Compound	Space group	System	Theory	Remark	Result
(110)-oriented Sc₂Co₆B surface	I4/mmm	-	ML-r2SCAN	-	work function 4.07 eV
LiBaFeF6	P312	-	ML-HSE06	-	predicted band gap 5.35 eV
(111)-oriented Sr₂MnTeO₆ surface	Fm3̄m	from the bulk band edges	ML-r2SCAN+U	-	ionization potential 3.38 eV
tetragonal BaCu₂O₂(001) covered by half-Heusler LiAlGe(110), coincidence cell 2	-	-	ML-r2SCAN+rVV10	this method failed a lab check	work of separation 1.40 J/m²
CaHfZr₉Al₄P₁₀	P4̄3m	-	ML-r2SCAN	-	predicted band gap 0.00 eV
RuB₂(210)/Bi(0001) interface	-	-	ML-r2SCAN+rVV10	this method failed a lab check	work of separation 1.21 J/m²
hexagonal Zr(0001) covered by body-centered cubic Na(100)	-	-	ML-r2SCAN+rVV10	this method failed a lab check	work of separation 1.17 J/m²
BaO-terminated BaSnO₃(001)/Ir(111) interface	-	-	ML-r2SCAN+rVV10	this method failed a lab check	work of separation 0.77 J/m²
(101)-oriented Ba₂InSbS₂ surface	Pnma	-	ML-r2SCAN+rVV10	-	surface energy 0.58 J/m²
(100)-oriented MgSc₂SnN₄ surface	I4̄2m	from the bulk band edges	ML-r2SCAN	-	ionization potential 4.78 eV
amorphous zirconium lanthanum hafnium oxide (La/(Zr+La+Hf) = 0.33, Hf/(Zr+La+Hf) = 0.19)	-	-	ML-r2SCAN+rVV10	a learned potential made the glass	Young's modulus 115 GPa
BaScBi₂	C2/m	-	ML-r2SCAN+rVV10	-	plasma frequency 2.43 eV
a-Ga–Sb–Se (10 at.% Ga, 27 at.% Sb and 63 at.% Se)	-	-	ML-r2SCAN+D3	a learned potential made the glass	formation energy -0.27 eV/atom
Pd₂CuAl	Fm3̄m	-	ML-r2SCAN	-	plasma frequency 7.31 eV
a-HfYLaON (30.4 at.% Hf, 5.2 at.% Y, 4.4 at.% La, 30 at.% O and 30 at.% N)	-	-	ML-r2SCAN+rVV10	a learned potential made the glass	formation energy -2.72 eV/atom
Ni₃Ag₄B₂Pd₃Pt₆	Pm	-	ML-PBEsol	-	energy of formation -0.13 eV per atom
In0.1875Al0.125Ga0.6875As/GaAs0.5625Sb0.4375 on GaAs(001)	-	-	ML-HSE06 + spin-orbit coupling	this method failed a lab check	hole barrier from the first layer into the second -0.59 eV
KBaInWO₆	F4̄3m	at 300 K	ML-r2SCAN	-	isotopically pure lattice thermal conductivity 5.3 W/(m K)
Cs₂Yb₂BiAs	C2	-	ML-r2SCAN	-	electronic permittivity by r2SCAN 7.79
Ag₂Mn₃Br₈	C2/m	-	ML-HSE06	-	predicted band gap 3.68 eV
(211)-oriented CuInSiS₄ surface	I4̄	-	ML-r2SCAN	-	surface energy 0.55 J/m²
amorphous Sn69Zn18Ga13 oxide	-	-	ML-r2SCAN+rVV10	a learned potential made the glass	Young's modulus 125 GPa
ZnS₁₋ₓSeₓ (x = 0.6875)/In₀.₄₃₇₅Al₀.₁₂₅Ga₀.₄₃₇₅As interface grown on InP(110)	-	-	ML-HSE06 + spin-orbit coupling	this method failed a lab check	electron barrier from the first layer into the second -0.17 eV
HfSiO₄(101)/Pd(111) interface	-	-	ML-r2SCAN+rVV10 with HSE06 band edges	-	electron barrier 4.53 eV
amorphous gallium tin magnesium oxide (Sn/(Ga+Sn+Mg) = 0.26, Mg/(Ga+Sn+Mg) = 0.18)	-	-	ML-r2SCAN+rVV10	a learned potential made the glass	density 5.42 g/cm³
Si₈BC₆N	P4̄2m	-	ML-r2SCAN	-	energy of formation -0.28 eV per atom
a-(Ga₀.₈₈In₀.₁₂)₂O₃	-	-	ML-r2SCAN+rVV10	a learned potential made the glass	Young's modulus 118 GPa
LiZn₂GaSe₄	I4̄2m	Li and Zn on each other's sites, charge: 0	ML-r2SCAN	-	energy to exchange two nearby atoms 0.36 eV
a-As–Te–Se (56 at.% As, 11 at.% Te and 33 at.% Se)	-	-	ML-r2SCAN with HSE06's shift	a learned potential made the glass; this method failed a lab check	predicted Tauc gap 1.11 eV
C₁₂H₁₉NO₇	P2₁	-	ML-HSE06	-	predicted band gap 5.79 eV
amorphous SiO2/HfO2 with an oxide layer of Th	-	-	ML-r2SCAN	a learned potential made the glass; this method failed a lab check; the HfO2 is largely crystalline	threshold shift -0.413 V
NaCl(001)/Sc(0001) interface	-	-	ML-r2SCAN+rVV10	this method failed a lab check	work of separation 0.45 J/m²